Surrogate-model predictions.

ML-r²SCAN predicts that a (102) slab of Ti$_{4}$CoNi in P4/mmm, #123 has a workfunction of 4.0 eV.

ML-r²SCAN gives HfWB metallic glass (atomic ratio Hf:W:B = 64:26:10) (remark: a learned potential made the glass; the modulus is about 15% above a fully relaxed glass's) an E of 119 GPa.

ML-r²SCAN predicts that a (201) slab of Ba$_{2}$MgSi$_{2}$OS$_{6}$ in P$\bar{4}$2$_{1}$m, #113 (from the bulk band edges) has an IP of 6.2 eV.

ML-r²SCAN+rVV10 with HSE06 band edges gives monolayer MoSi$_{2}$N$_{4}$ in contact with TiS$_{2}$ (remark: this method failed a lab check) a φ$_{Bn}$ of 1.9 eV.

ML-r²SCAN predicts that a dilute Sr solute in Pd in Fm-3m has a solution energy relative to the elemental solute of -0.6 eV.

ML-r²SCAN+rVV10 with HSE06 band edges gives La (111) on top of BAs (110) a φ$_{Bn}$ of 1.5 eV.

ML-r²SCAN gives a (010) slab of Ge$_{16}$WU$_{8}$O$_{31}$ in Cm, #8 an IP of 4.2 eV.

ML-r²SCAN gives (Be,Nb)O$_{x}$-inserted amorphous SiO$_{2}$/HfO$_{2}$ (inserted cations: 50% Be, 50% Nb) (remark: a learned potential made the glass; this method failed a lab check; the HfO2 is largely crystalline) a V$_{t}$ shift of -0.03 V.